ML-r2SCAN shifted to the HSE06 gap predicts that Rb1 Tc1 Te3 [P-1, no. 2] has a direct absorption at 589 nm of 30.7 per μm. ML-r2SCAN+rVV10 shifted to the HSE06 gap gives C16H20N2O6 [P-1, no. 2] a direct absorption at 589 nm of 0.0 per μm. ML-r2SCAN+U shifted to the HSE06 gap predicts that Cd2 Fe1 O14 Pb3 Te4 [Imma, no. 74] has a direct absorption at 589 nm of 0.0 per μm. ML-r2SCAN+U shifted to the HSE06 gap gives KZnMnCl5 [C2] a direct absorption at 589 nm of 0.0 per μm. ML-r2SCAN shifted to the HSE06 gap gives Ra2CaSnH6Rh [Pc] a direct absorption at 589 nm of 14.6 per μm. ML-r2SCAN shifted to the HSE06 gap gives MgAlF5 [P21/c] a direct absorption at 589 nm of 0.0 per μm. ML-r2SCAN+rVV10 shifted to the HSE06 gap gives Ba3 Bi1 Br22 K7 Sn3 [Cm, no. 8] a direct absorption at 589 nm of 0.0 per μm. ML-r2SCAN shifted to the HSE06 gap+SOC gives Ca1 I8 Pb3 [R-3m, no. 166] a direct absorption at 589 nm of 0.0 per μm. ML-r2SCAN shifted to the HSE06 gap predicts that Ba1 Br1 O3 V1 [P-3m1, no. 164] has a direct absorption at 589 nm of 0.0 per μm. ML-r2SCAN shifted to the HSE06 gap predicts that BaSb2Xe5F22 [Fmmm] has a direct absorption at 589 nm of 0.0 per μm. ML-r2SCAN+rVV10 shifted to the HSE06 gap predicts that Ge26H20N2 [C2] has a direct absorption at 589 nm of 7.3 per μm. ML-r2SCAN+U+rVV10 shifted to the HSE06 gap gives LiMgBiCl6 [P312] a direct absorption at 589 nm of 0.0 per μm. ML-r2SCAN shifted to the HSE06 gap gives Cs1 F6 Pu1 [R-3, no. 148] a direct absorption at 589 nm of 0.0 per μm. ML-r2SCAN+rVV10 shifted to the HSE06 gap predicts that Li2BiTaO6 [R-3] has a direct absorption at 589 nm of 0.0 per μm. ML-r2SCAN+rVV10 shifted to the HSE06 gap gives Cl3 I2 Tl5 [C2/m, no. 12] a direct absorption at 589 nm of 0.0 per μm. ML-r2SCAN+rVV10 shifted to the HSE06 gap gives S2 Se2 Ta1 Tl3 [Fmm2, no. 42] a direct absorption at 589 nm of 0.0 per μm.